Estimated by a model fitted to DFT

With ML-r²SCAN+rVV10, we obtain for Ca(001) in contact with Hf-terminated SrHfO3(010) (remark: this method failed a lab check: a work of adhesion's change between two substrates) a work of separation of 1.08 J/m².
Calculations on a tetragonal PaAs2(001)/cubic Li(110) stack with ML-r²SCAN+rVV10 yield a work of separation of 1.63 J/m².
Calculations on a cubic LuIr2(110)/TaN(11-20) [P-62m] stack with ML-r²SCAN+rVV10 yield a work of separation of 3.04 J/m².
With ML-r²SCAN+rVV10, we obtain for Pm-3m MgAu(100) on I-4 ZnGa2S4(100) (remark: this method failed a lab check: work of separation) a work of separation of 1.18 J/m².
Calculations on Fddd RuGa2(001) on P-6m2 InSe(0001) with ML-r²SCAN+rVV10 yield a work of separation of 0.67 J/m².
Calculations on an orthorhombic Mo2C(101)/cubic SrF2(111) stack with ML-r²SCAN+rVV10 (remark: this method failed a lab check: work of separation) yield a work of separation of 0.92 J/m².
With ML-r²SCAN+rVV10, we obtain for F-43m AlP(110) on R-3m NaScO2(0001) a work of separation of 0.5 J/m².
With ML-r²SCAN+rVV10, we obtain for a cubic Nb(100)/tetragonal HgI2(001) stack (remark: this method failed a lab check: work of separation) a work of separation of 2.18 J/m².